Surrogate-model predictions for materials that may not exist (not first-principles results):

With ML-HSE06 hybrid DFT, we obtain for KGeNbO5 [C2/c] an electronic dielectric constant of 3.67.